Machine-learning estimates, not calculations

With ML-HSE06, we obtain for an interstitial Cr atom as a nearest neighbour of a vacancy on the O sublattice in baddeleyite-type HfO2 a fixed-charge binding energy (q = +6) of -1.37 eV.